{"compound": "AsS2", "space_group": "P21, #4", "system": "point defect O_{As}", "method": "an ML model of the study of a defect (r2SCAN+rVV10, against HSE06's band edges)", "remark": "further charges may be stable", "defect formation energy E_f (EF at midgap, most favorable chemical potentials) [eV]": 1.6}
{"compound": "Sb2F7", "space_group": "P21/m, #11", "system": "point defect H_{i}", "method": "an ML model of the study of a defect (r2SCAN+rVV10, against HSE06's band edges)", "remark": "further charges may be stable", "defect formation energy E_f (EF at midgap, most favorable chemical potentials) [eV]": 0.8}